Rough figures, taken from calculations and perturbed at random.

Q: What is the approximate HSE06 change in the band-edge discontinuities (Ge side minus Si side) for Sn in place of Ge or Si at the interface of Ge on Si(110) (1.59×10¹⁴ per cm²)? A: -0.01 eV.
Applied to an amorphous Ni0.50(Si,Ge)0.50 contact on Si0.5Ge0.5 (sample 3) with In in place of the plane-1 Si atom at site 3 (adjacent to 3 Ni, 2 Ge and 1 Si), approximate r2SCAN (VASP, relaxed) gives the energy of segregation from the bulk as -0.73 eV.
In the approximate HSE06 (VASP, unrelaxed, k points: 2) description of sample 1 of the a-Ti0.62(Si,Ge)0.38/Si0.5Ge0.5 contact stack with P in place of Ge in the film (site 4, coordination shell of 4 Ti, 1 Ge and 2 Si), the electron Schottky barrier shift ΔφBn is about -0.09 eV.
The approximate r2SCAN ΔE_seg (bulk Ge → interface) for substitutional N on Ge or Si sites at the Ge/Si(001) interface (areal density 1.69 × 10¹⁴ cm⁻²) (remark: another sort of site lies lower) is about -0.5 eV.
The approximate HSE06 number for the charge-state transition level (0/−1) referenced to the VBM of V_Ga–Sc_Ga in GaN (remark: Sc_Ga–v_Ga can rearrange into a lower defect) is 1.24 eV.
Applied to the NiAl(110)/ML Bi2Se3 contact (remark: the sheet didn't stay whole), approximate r2SCAN+rVV10 gives the ideal work of separation (unrelaxed) as about 1.7 J/m2.
With exchange and correlation described by approximate r2SCAN, the ΔEm for 3D migration for B diffusing interstitially in AlAs (charge state +1) is 0.97 eV.
Going by approximate HSE06, the charge-state transition level (+3/+1) under the CBM for Zn_Ga–S_O in β-Ga2O3 should be about 2.55 eV.
For S incorporated on As or P sites at the In0.5Al0.5As/InP(001) heterojunction interface (areal density 0.72 × 10¹⁴ cm⁻²), the approximate r2SCAN interface segregation energy with respect to a bulk-like site in InP is 0.0 eV.
For V_Si–F_O in quartz (SiO2) (P3221, #154) (remark: the host may rearrange around F_O(0)), the pair binding energy for neutral pair from neutral constituents (energy cost of separating the pair) at the approximate HSE06 level of theory is about 6.14 eV.
The approximate r2SCAN+rVV10 ideal work of separation (unrelaxed) for the TiN(110)/ML WSSe (S side down) contact is 1.6 J/m2.
Property: energy of the impurity replacing Ge in the third atomic layer of Si0.75Ge0.25 with respect to the main interface site; system: Be in place of Ge or Si at the interface of Si on Si0.75Ge0.25(001) (1.66×10¹⁴ per cm²) (remark: the alloy is an ordered stand-in); approximate r2SCAN value: 0.1 eV.
In the approximate HSE06 description of Ta_Zr–Si_Zr in monoclinic ZrO2, the metastable charge-state transition level (+1/0) under the CBM is about 0.4 eV.
What does approximate r2SCAN give for the interface segregation energy with respect to a bulk-like site in Si0.75Ge0.25 of Cu as an interstitial at the interface of Si0.75Ge0.25 on Si(110) (0.6×10¹⁴ per cm²) (remark: the alloy is an ordered stand-in)? about -0.09 eV.
Estimated ΔEv (PdP2O6 relative to InAs) for orthorhombic PdP2O6(010) on top of cubic InAs(110) (approximate r2SCAN+rVV10 with HSE06 band edges): about -1.45 eV.
Within the approximate r2SCAN+rVV10 with HSE06 band edges approximation, the p-type SBH for rhombohedral Sb2TeSe2(0001) covered by β-W(111) (remark: this method failed a lab check: a barrier's change between two metals on one substrate) takes the value about 0.47 eV.
Question: For a-Zr0.50Si0.50/Si interface model 1 with In_Si in plane 2 (site 3, 4 Si in the first shell), what is the electron Schottky barrier shift ΔφBn in approximate r2SCAN (VASP, relaxed)? Answer: 0.1 eV.
The table lists the approximate r2SCAN Em (3D, upper bound) for vacancy-assisted diffusion of substitutional F on O sites in ZnO (charge state +3) (remark: The guest and the vacancy have formal charges of one sign, so they may repel, and be kept together only by the definition; The lowest form's or the saddle's largest moves, in the smaller cell and then in HSE06, add up to over 0.8 Å, so HSE06's value is less sure) as 1.1 eV.
